# A fitted model's guesses for real and hypothetical materials

Crystal, Symmetry, System, Theory, Isotopically pure lattice thermal conductivity [W/(m K)]
CaMgNb₂O₇, "P-1, no. 2", at T = 300 K, ML-r²SCAN, 2.48